# ML estimates for known or invented materials (not calculations)

Al6Ga3Pd2Ru4Zn9 (P63/mmc); ML-r2SCAN; plasma frequency: 3.11 eV
CuGeSr (P63/mmc); ML-r2SCAN; plasma frequency: 4.72 eV
CaSrRh2N2 (P-4m2); ML-r2SCAN; plasma frequency: 5.36 eV
AlRu6Ta5 (Immm); ML-r2SCAN; plasma frequency: 3.38 eV
Fe4HfRh (F-43m); ML-r2SCAN; plasma frequency: 3.22 eV
Ti3H4 (P4bm); ML-r2SCAN, from the Fermi surface; mean plasma frequency: 2.85 eV
AgAuGa (P63/mmc); ML-r2SCAN; plasma frequency: 7.59 eV
CuNi4Zn3 (R-3m); ML-r2SCAN; plasma frequency: 5.38 eV
Mg2NiSi (F-43m); ML-r2SCAN; plasma frequency: 4.83 eV
NbTc4V (Immm); ML-r2SCAN; plasma frequency: 5.59 eV
Ba2Si4Cu3Sn (P-4m2); ML-r2SCAN; plasma frequency: 3.89 eV
Ca3PtZn2 (Pnma); ML-r2SCAN; plasma frequency: 2.72 eV
Al3Pd12Sn (P4/mmm); ML-r2SCAN; plasma frequency: 3.88 eV
CaMgAg2 (P4/mmm); ML-r2SCAN; plasma frequency: 6.70 eV
Mn2NbSi (Fm-3m); ML-r2SCAN; plasma frequency: 3.41 eV
Ac2IrS5 (Pbam); ML-r2SCAN; plasma frequency: 1.52 eV
Y8Sc4Ge3Sb3Te6 (P3m1); ML-r2SCAN; plasma frequency: 2.35 eV
Co4FeGa5 (P4/mmm); ML-r2SCAN; plasma frequency: 3.32 eV
YNiPdGe2 (I-4m2); ML-r2SCAN; plasma frequency: 5.07 eV
Ba2ZrZn3 (Fmmm); ML-r2SCAN; plasma frequency: 2.55 eV
Al6FeSi4Y2 (R-3m); ML-r2SCAN; plasma frequency: 2.98 eV
AuCu5In (P4/mmm); ML-r2SCAN; plasma frequency: 7.53 eV
Ca2IrLa8 (Pm-3); ML-r2SCAN+rVV10; plasma frequency: 1.93 eV
La3Se (Pmn21); ML-r2SCAN; plasma frequency: 1.66 eV